crystal; symmetry; functional; result
Ag₂Rb₂B₂O₅; #63; ML-DFT (r2SCAN); electronic part of the relative permittivity (εel) 3.03
PtTl₂Ge₃O₉; #176; ML-hybrid DFT (HSE06); electronic part of the relative permittivity (εel) 3.96
Ta₄Hg₃O₁₂; #160; ML-DFT (r2SCAN); electronic part of the relative permittivity (εel) 6.05
Nb₃FeO₈; #14; ML-DFT (r2SCAN); electronic part of the relative permittivity (εel) 9.1
Ga₄Sc₂O₉; #165; ML-r2SCANh; electronic part of the relative permittivity (εel) 4.05
BiPa₂AsO₈; #123; ML-r2SCAN and HSE06; electronic part of the relative permittivity (εel) 5.39
MgRb₃H₅; #140; ML-hybrid DFT (HSE06); electronic part of the relative permittivity (εel) 2.69
GeSn2S6; C2/c; ML-DFT (r2SCAN); electronic part of the relative permittivity (εel) 5.50
Ba6Si2OS; P21/c; ML-DFT (r2SCAN); ion-clamped dielectric constant (r²SCAN) 12.0
W₉Bi₁₂FeSr₆O₅₀; #23; ML-HSE06, on the structure from r2SCAN; electronic contribution to the relative permittivity at the HSE06 level 4.82
SrBaPH; #14; ML-DFT (r2SCAN); electronic part of the relative permittivity (εel) 6.29
Mg3Ga2Ni3O9; Cm; ML-B3LYP; electronic part of the relative permittivity (εel) 3.72
K₄Cs₂Se₆S₃O₃₀; #2; ML-r2SCANh; electronic part of the relative permittivity (εel) 2.34
CdNa₂GeO₄; #7; ML-DFT (r2SCAN); ion-clamped dielectric constant (r²SCAN) 2.97
Ta₇PaNd₇LaCa₁₄O₄₆; #4; ML-hybrid DFT (HSE06); electronic part of the relative permittivity (εel) 3.79
IrNaRb₃O₄; #15; ML-hybrid DFT (HSE06); electronic part of the relative permittivity (εel) 3.23
Sr3SnSe4; Pmm2; ML-hybrid DFT (HSE06); electronic part of the relative permittivity (εel) 7.26
ZnSr₂SeO₆; #225; ML-hybrid DFT (HSE06); electronic part of the relative permittivity (εel) 3.94
C16H8N2; P-1; ML-DFT (r2SCAN); ion-clamped dielectric constant (r²SCAN) 3.87
AuAgSe; #70; ML-hybrid DFT (HSE06); electronic part of the relative permittivity (εel) 9.0
Y₂CrAl₂CuS₈; #8; ML-r2SCAN+U and HSE06; electronic part of the relative permittivity (εel) 6.23
Sn₂Ca₄H₆S₉; #2; ML-r2SCAN and r2SCAN+rVV10; electronic part of the relative permittivity (εel) 4.63
YLa₃Tl₄S₈; #6; ML-HSE06, on the structure from r2SCAN+rVV10; electronic contribution to the relative permittivity at the HSE06 level 6.45
La3YO6; R-3; ML-DFT (r2SCAN); electronic part of the relative permittivity (εel) 3.93
FeGaZnO₄; #29; ML-DFT (r2SCAN); ion-clamped dielectric constant (r²SCAN) 4.81
V₂Ta₂P₄Se₄S₁₃; #2; ML-hybrid DFT (HSE06); electronic part of the relative permittivity (εel) 5.76
V₃LuCa₂O₉; #12; ML-hybrid DFT (HSE06); electronic part of the relative permittivity (εel) 6.14
C8H6Br3NO; Pca21; ML-DFT (r2SCAN); ion-clamped dielectric constant (r²SCAN) 3.00
NH4Ge3O4(BO4); Ima2; ML-hybrid DFT (HSE06); electronic part of the relative permittivity (εel) 2.59
InNiF₆; #2; ML-HSE06, on the structure from r2SCAN+U; electronic part of the relative permittivity (εel) 2.70
In₂Cd₂MgAs₂Te₂S; #44; ML-DFT (r2SCAN); ion-clamped dielectric constant (r²SCAN) 8.2
Bi₂SiO₅; #36; ML-DFT (r2SCAN); ion-clamped dielectric constant (r²SCAN) 4.62